Task: estimate the ML-r2SCAN+U result for PrCr2F8 (space group P-6c2) (remark: without LO-TO splitting).
Answer: maximum zone-center phonon frequency (no LO-TO splitting) 583 cm-1

Q: What does ML-DFT (r2SCAN) give for ScNiPdSn<sub>2</sub> (space group I-4m2)?
A: The ω<sub>p</sub> is 4.70 eV.

Task: estimate the ML-DFT (r2SCAN) result for the (10-11) surface plane of Fe<sub>4</sub>NiIr<sub>7</sub> (space group P-3m1).
Answer: vacuum work function 4.79 eV

Task: estimate the ML-r2SCAN+rVV10 with HSE06 band edges result for the carbon (111) (diamond type)/tungsten (110) interface.
Answer: φ<sub>Bn</sub> 4.05 eV

Q: What does ML-HSE06 on a learned potential's paths give for vacancy-mediated Ca self-diffusion in Ca<sub>5</sub>SrO<sub>6</sub> (space group C2/m) (ion charge: 2, path: the easiest)?
A: The migration barrier is 1.65 eV.

Task: estimate the ML-hybrid DFT (HSE06) result for the (10-2) surface plane of LaNbO<sub>4</sub> (space group P2/c) (from the bulk band edges).
Answer: valence band maximum below the vacuum level 7.67 eV

Q: What does an ML model of a dielectric-dependent hybrid with spin–orbit coupling give for SrSnO3/KTaO3 on K0.5Na0.5TaO3(001) (remark: this method failed a lab check)?
A: The hole barrier from SrSnO<sub>3</sub> into KTaO<sub>3</sub> is -0.41 eV.

Q: What does ML-DFT (r2SCAN) give for KTm(SeO3)2(102) (space group Pnma, #62)?
A: The surface formation energy is 0.42 J m-2.

Q: What does ML-r2SCAN+rVV10 give for La<sub>0.8</sub>Hf<sub>0.13</sub>Ba<sub>0.07</sub>O<sub>1.53</sub> glass (remark: a learned potential made the glass)?
A: The formation energy is -3.66 eV per atom.

Task: estimate the ML-DFT (r2SCAN) result for As<sub>0.44</sub>Se<sub>0.19</sub>S<sub>0.37</sub> glass (remark: a learned potential made the glass).
Answer: static dielectric constant 9.8

Task: estimate the ML-r2SCAN+rVV10 result for amorphous Ge25Te47Se28 (remark: a learned potential made the glass).
Answer: mass density (ρ) 4.97 g/cm^3

Task: estimate the ML-r2SCAN with hybrid band edges result for amorphous Lu0.8Si0.2O1.6 on GaN (remark: a learned potential made the glass; this method failed a lab check).
Answer: electron barrier from GaN into Lu<sub>0.8</sub>Si<sub>0.2</sub>O<sub>1.6</sub> 1.96 eV

Task: estimate the ML-hybrid DFT (HSE06) result for the (001) surface plane of C<sub>17</sub>H<sub>15</sub>N<sub>3</sub> (space group P-1) (from the bulk band edges).
Answer: valence band maximum below the vacuum level 5.38 eV

Q: What does ML-DFT (r2SCAN) give for Ca<sub>2</sub>NbN<sub>3</sub> (space group C2/c) (remark: without LO-TO splitting)?
A: The maximum zone-center phonon frequency (no LO-TO splitting) is 851 cm-1.

Q: What does ML-r2SCAN+rVV10 give for MnIn31As31S (space group R3m)?
A: The hole effective mass is 0.68 m_0.

Q: What does ML-DFT (r2SCAN) give for a dilute Cu impurity in Mn (space group P4<sub>1</sub>32)?
A: The solution enthalpy referenced to the pure solute element is 0.01 eV.